# Output of a DFT surrogate for real and hypothetical materials (not calculations)

1. VFePdSb (I-4m2): ML-r2SCAN unscreened plasma frequency 2.92 eV
2. amorphous Fe70B25Ta5: ML-r2SCAN (remark: a learned potential made the glass) formation energy 0.00 eV atom⁻¹
3. Li₈In₃ (R-3m), neutral V_Li center, Li-rich chemical potentials: ML-r2SCAN defect formation energy 0.74 eV
4. Ra₃Mo₂O₉ (Cm), Mo interstitial migration, ion charge: 2, path: the easiest: ML-r²SCAN+U on a learned potential's paths diffusion barrier 1.04 eV
5. HfIr₂ (Cmmm): ML-r2SCAN shear modulus 132 GPa
6. Rb2AuAsS4 (P21/m): ML-r²SCAN+rVV10 electron band mass 0.51 m0
7. amorphous C₅₃Si₂₉H₁₈ (2.070 g/cm3): ML-r²SCAN+rVV10 (remark: a learned potential made the glass) formation energy 0.33 eV atom⁻¹
8. Cu₂O (111) with a K (110) overlayer: ML-r²SCAN+rVV10 (remark: this method failed a lab check) interfacial cleavage energy 1.16 J m-2
9. tetragonal zirconia-type ZrO₂ (101) with a Cd (0001) overlayer: ML-r²SCAN+rVV10 (remark: this method failed a lab check) interfacial cleavage energy 0.51 J m-2
10. amorphous (HfO₂)₀.₈₂(Nb₂O₅)₀.₁₂₄(TiO₂)₀.₀₅₆: ML-r²SCAN+rVV10 (remark: a learned potential made the glass) Young modulus 133 GPa
11. amorphous Hf57Zr43 oxynitride with 50% N: ML-r²SCAN+rVV10 (remark: a learned potential made the glass) density ρ 8.14 g/cm^3
12. crystalline MoTiC₂/a-ZrO₂ stack, with 7 interfacial O atoms per nm²: ML-r2SCAN (remark: a learned potential made the glass) unrelaxed W_sep 3.18 J m-2
13. magnesium selenide (F-43m): ML-HSE06 with spin-orbit coupling where it matters, averaged at 300 K, over all directions average hole effective mass (HSE06) 1.25 m0
14. amorphous Zr53Ge19Bi15Ga13 oxide: ML-r2SCAN (remark: a learned potential made the glass) ε(0) 18.9
15. Li₃CrH₂O₂ (Cmmm): ML-r2SCAN effective mass of holes 5.8 m0
16. Rb₂AgIrCl₆ (Fm-3m): ML-r²SCAN, quasi-harmonic to first order r2SCAN-calculated average linear thermal expansivity at T = 300 K 24.8 ppm/K